Surrogate-model predictions

ML-estimated r2SCAN+rVV10 gives aluminum arsenide (100) [F-43m] covered by Nb3Te(100) [Pm-3n] (remark: this method failed a lab check: work of separation) a work of separation W_sep of 2.43 J/m².